compound; space group; method; result
triclinic BaO10PdRa3Sn2; P-1; ML-r2SCAN shifted to the HSE06 gap; refractive index at long wavelengths 2.23
cubic AlIrNiTi; F-43m; ML-r2SCAN; interband ε2 (0.5 eV) 46
trigonal As2Cs2O8Ti; P-3; ML-r2SCAN; electron mass (in the ab plane) 3.1 m_e
trigonal Ho2O2Se (0001) on wurtz-stannite Cu2CdSiS4 (010); -; ML-r2SCAN+rVV10; interface dipole -0.43 eV